Formula, Space group, Theory, Hole eff. mass [m_0]
K2AsHF6, P1, ML-r²SCAN, 8.2
Fr2GeB4O9, P-1, ML-r²SCAN, 14.5
Tl2Hf(AlO3)2, C2, ML-r²SCAN+rVV10, 1.62
Na2CaNiF6, P21/c, ML-r²SCAN+U, 23.6
C12HNF10, C2, ML-r²SCAN+rVV10, 8.0
Cs2BeAs2, Cmcm, ML-r²SCAN+rVV10, 0.93
CsSrRhF6, Imma, ML-r²SCAN, 5.2
CsNa2Ag3Sb2, R-3m, ML-r²SCAN+rVV10, 0.40
CaZn4S5, P2/c, ML-r²SCAN+rVV10, 1.10
Cs4PbO4, P-1, ML-r²SCAN, 9.3
Cs2LiBiF6, Fm-3m, ML-r²SCAN, 3.5
Pt2TiSe6, C2/m, ML-r²SCAN+rVV10, 0.65